Surrogate-model predictions

compound, theory, remark, result
P-6m2 MoP(10-11)/Pm-3m YPd3(110) interface, ML-estimated r2SCAN+rVV10, -, separation work 3.5 J/m²
P6/mmm ThNi2(0001)/Pnma BaCl2(001) interface, ML-estimated r2SCAN+rVV10, this method failed a lab check: work of separation, separation work 0.6 J/m²
P6_3/mmc V2AlC(0001)/Pm-3m LuPd(111) interface, ML-estimated r2SCAN+rVV10, -, separation work 3.5 J/m²
Fm-3m CoSi2(110) on Fd-3m ZrMo2(111), ML-estimated r2SCAN+rVV10, -, separation work 4.6 J/m²
Pt3Sn(111)/K-terminated KMgF3(001) interface, ML-estimated r2SCAN+rVV10, this method failed a lab check: a work of adhesion's change between two substrates, ideal work of separation (W_sep) 0.4 J/m²
Immm Rb2PtS2(011)/P6_3mc CdSe(10-10) interface, ML-estimated r2SCAN+rVV10, -, separation work 0.4 J/m²
Pt3Sn(111)/PbF2(111) interface, ML-estimated r2SCAN+rVV10, this method failed a lab check: a work of adhesion's change between two substrates, ideal work of separation (W_sep) 0.7 J/m²
P4/mmm MnAl(001)/Cmcm ScGe(001) interface, ML-estimated r2SCAN+rVV10, -, separation work 2.6 J/m²
F-43m ZnSe(110)/Pnma Sb2Se3(100) interface, ML-estimated r2SCAN+rVV10, -, separation work 0.3 J/m²
Fm-3m Cs2GeF6(110)/Fm-3m Li2Te(110) interface, ML-estimated r2SCAN+rVV10, -, separation work 0.4 J/m²
Pm-3m TmIn3(111)/I4_1/amd Sn(101) interface, ML-estimated r2SCAN+rVV10, -, separation work 1.4 J/m²
R-3m HgIn(11-20)/P6_3/mmc Mg(0001) interface, ML-estimated r2SCAN+rVV10, -, separation work 1.2 J/m²
Fm-3m Rb2SnCl6(100) on Pm-3m Ca3SnO(110), ML-estimated r2SCAN+rVV10, -, separation work 1.5 J/m²
Pnnm InS(100)/I4/mmm Sr3Ti2O7(001) interface, ML-estimated r2SCAN+rVV10, -, separation work 0.4 J/m²
P6_3/mmc SrCuAs(10-10)/P6_3/mmc GaS(0001) interface, ML-estimated r2SCAN+rVV10, -, separation work 0.4 J/m²
I4/mcm Ta5Si3(110)/Pmmn Cu3Sn(100) interface, ML-estimated r2SCAN+rVV10, -, separation work 3.4 J/m²